Surrogate-model predictions for real and hypothetical materials (not first-principles results).

| Formula | Symmetry | Functional | Lattice vibrational free energy at 100 K [meV/atom] |
|---|---|---|---|
| LuY₁₇LiHO₂₇ | P2₁, monoclinic | ML-DFT (r2SCAN) | 60.5 |
| Lu₄La₂Si₃O₁₅ | C2, monoclinic | ML-DFT (r2SCAN) | 71.8 |
| Cd₃CaCl₈ | R-3m, rhombohedral | ML-r²SCAN+U+rVV10 | 22.0 |
| BO | Immm, orthorhombic | ML-DFT (r2SCAN) | 131.9 |
| BaRbAsS₄ | Pnma, orthorhombic | ML-r²SCAN+rVV10 | 25.6 |
| ordered Rb₂VTe₂.₂₅Se₀.₇₅ | C2/c, monoclinic | ML-r²SCAN+rVV10 | 8.6 |
| Ir₃SnNi₄F₂₄ | P-3, trigonal | ML-r²SCAN+U | 53.0 |
| Cs₂TeHKrOF₇ | P-1, triclinic | ML-DFT (r2SCAN) | 57.2 |
| ordered RbSr₀.₅Ca₀.₅As | P2₁/c, monoclinic | ML-r²SCAN+rVV10 | 10.2 |
| FeCuSc₂O₆ | R3, rhombohedral | ML-r²SCAN+U | 65.3 |
| Hf₁₄H₁₀Li₂O₆ | P2₁/c, monoclinic | ML-r²SCAN+rVV10 | 95.0 |
| SnOF | C2/m, monoclinic | ML-r²SCAN+U | 50.9 |
| Ra3Sr2CaO6 | C2/m | ML-DFT (r2SCAN) | 30.2 |
| RuMnTeO₆ | C2/c, monoclinic | ML-DFT (r2SCAN) | 68.6 |
| Al₂SrTe₄ | Fddd, orthorhombic | ML-DFT (r2SCAN) | 19.6 |
| Sn₄Zn₃SrO₁₂ | Im-3, cubic | ML-DFT (r2SCAN) | 60.8 |
| CaRa₂F₆ | Immm, orthorhombic | ML-DFT (r2SCAN) | 31.1 |
| K5NBr2 | Immm | ML-DFT (r2SCAN) | 12.4 |
| Li2VO(SO4)2 | I4cm | ML-r²SCAN+U | 92.3 |
| FeLa₃GeSe₇ | P6₃, hexagonal | ML-r²SCAN+rVV10 | 17.5 |
| TeSbSeF9 | P21/c | ML-r²SCAN+rVV10 | 47.4 |
| C₆H₆CdCl₂N₄ | P2₁/c, monoclinic | ML-r²SCAN+rVV10 | 179.6 |
| Hg₂Ag₃In₂LaO₇ | C2/m, monoclinic | ML-DFT (r2SCAN) | 41.0 |
| GaSbO4 | P2/c | ML-DFT (r2SCAN) | 74.6 |